amorphous Hf48Ti22Si18Al12 oxide
functional: ML-r2SCAN+rVV10
remark: a learned potential made the glass
formation energy: -3.43 eV/atom

amorphous Te₀.₇₄Ga₀.₁₉S₀.₀₇
functional: ML-r2SCAN+rVV10
remark: a learned potential made the glass
formation energy: -0.12 eV/atom

amorphous Nb₀.₆₇Ta₀.₃₃O₂.₅
functional: ML-r2SCAN+rVV10
remark: a learned potential made the glass
formation energy: -2.90 eV/atom

amorphous S₀.₆₁Zr₀.₂₁As₀.₁₈
functional: ML-r2SCAN+rVV10
remark: a learned potential made the glass
formation energy: -0.80 eV/atom

amorphous Si81Nb8Mg8Co3 oxynitride with 7% N
functional: ML-r2SCAN+rVV10
remark: a learned potential made the glass
formation energy: -2.76 eV/atom

amorphous Zr₀.₅₂Al₀.₄₁Ti₀.₀₇O₁.₇₉
functional: ML-r2SCAN+rVV10
remark: a learned potential made the glass
formation energy: -3.47 eV/atom

amorphous Si32Ga61Se7
functional: ML-r2SCAN+rVV10
remark: a learned potential made the glass
formation energy: 0.09 eV/atom

amorphous Co₀.₅₆Fe₀.₂₅B₀.₁₉
functional: ML-DFT (r2SCAN)
remark: a learned potential made the glass
formation energy: 0.02 eV/atom

amorphous Ni₀.₄₇W₀.₄B₀.₁Al₀.₀₃
functional: ML-DFT (r2SCAN)
remark: a learned potential made the glass
formation energy: 0.11 eV/atom

amorphous Fe₀.₄₄B₀.₄₄Si₀.₁₂
functional: ML-DFT (r2SCAN)
remark: a learned potential made the glass
formation energy: 0.00 eV/atom

amorphous Sb33Ge10Se20Te37
functional: ML-r2SCAN+rVV10
remark: a learned potential made the glass
formation energy: -0.04 eV/atom

amorphous Ta₀.₅₈Si₀.₂₇Zr₀.₁₅O₂.₂₉
functional: ML-r2SCAN+rVV10
remark: a learned potential made the glass
formation energy: -3.08 eV/atom

amorphous Ta₀.₄₄Ni₀.₃₂Hf₀.₂₄
functional: ML-DFT (r2SCAN)
remark: a learned potential made the glass
formation energy: -0.08 eV/atom

amorphous Ga₀.₈₁Zr₀.₁W₀.₀₉
functional: ML-DFT (r2SCAN)
remark: a learned potential made the glass
formation energy: 0.02 eV/atom

amorphous K74Hf21Y5 oxide
functional: ML-r2SCAN+rVV10
remark: a learned potential made the glass
formation energy: -2.49 eV/atom

amorphous Bi54Al23Mo23 oxide
functional: ML-r2SCAN+rVV10
remark: a learned potential made the glass
formation energy: -2.04 eV/atom

amorphous As48Ga6Se46
functional: ML-r2SCAN+rVV10
remark: a learned potential made the glass
formation energy: -0.08 eV/atom

amorphous S₀.₇₅As₀.₁₁Se₀.₀₈In₀.₀₆
functional: ML-r2SCAN+rVV10
remark: a learned potential made the glass
formation energy: -0.02 eV/atom

amorphous Zn₀.₅Ge₀.₃₅Al₀.₁₅O₁.₄₃
functional: ML-r2SCAN+rVV10
remark: a learned potential made the glass
formation energy: -1.91 eV/atom

amorphous In₀.₅₇Hf₀.₂₄W₀.₁₉O₁.₉₁
functional: ML-r2SCAN+rVV10
remark: a learned potential made the glass
formation energy: -2.39 eV/atom

amorphous P69H31 at 1.683 g/cm³
functional: ML-r2SCAN+rVV10
remark: a learned potential made the glass
formation energy: 0.12 eV/atom

amorphous scandium titanium oxynitride (Ti/(Sc+Ti) = 0.46, N/(N+O) = 0.5)
functional: ML-r2SCAN+rVV10
remark: a learned potential made the glass
formation energy: -2.62 eV/atom

amorphous As11Se69Te20
functional: ML-r2SCAN+rVV10
remark: a learned potential made the glass
formation energy: 0.08 eV/atom

amorphous Sn90Ge10 oxide
functional: ML-r2SCAN+rVV10
remark: a learned potential made the glass
formation energy: -1.72 eV/atom